Machine-learning estimates, not calculations

formula & theory & remark & work of interfacial separation [J/m^2] \\
\hline
P$\bar{6}$m2 MoP (10$\bar{1}$0)/Fm$\bar{3}$m Ir (111) & ML-predicted r2SCAN+rVV10 & - & 4.25 \\
Pm$\bar{3}$m RuAl (100)/Fm$\bar{3}$m YH$_2$ (110) & ML-predicted r2SCAN+rVV10 & - & 3.34 \\
P-6m2 NbN(10-10) on P-62m TaN(11-20) & ML-predicted r2SCAN+rVV10 & - & 2.69 \\
R32 Ni3Se2(11-20) on P42/mnm MgF2(101) & ML-predicted r2SCAN+rVV10 & this method failed a lab check: work of separation & 0.59 \\
P4/nmm PrOI(001) on Pbam PbZrO3(001) & ML-predicted r2SCAN+rVV10 & - & 0.37 \\
I-4 Ni3P(110) on Fm-3m BaS(100) & ML-predicted r2SCAN+rVV10 & this method failed a lab check: work of separation & 0.94 \\
P63/mcm Hf5Ge3(10-10) on I-42d ZnSnP2(110) & ML-predicted r2SCAN+rVV10 & this method failed a lab check: work of separation & 2.77 \\
R$\bar{3}$m PtCoO$_2$ (0001)/Cmcm CaAg (111) & ML-predicted r2SCAN+rVV10 & - & 4.28 \\
I4/mcm Ir$_3$Si (001)/I$\bar{4}$ Cu$_2$ZnSnS$_4$ (001) & ML-predicted r2SCAN+rVV10 & this method failed a lab check: work of separation & 2.1 \\
Immm Nb$_3$B$_4$ (001)/Pm$\bar{3}$m MgAg (111) & ML-predicted r2SCAN+rVV10 & - & 2.82 \\
I4/mcm Ni$_2$B (101)/Fm$\bar{3}$m NdSb (100) & ML-predicted r2SCAN+rVV10 & - & 2.48 \\
Pm-3m HoTl(100) on P42/mnm MgSb2O6(001) & ML-predicted r2SCAN+rVV10 & this method failed a lab check: work of separation & 5.32 \\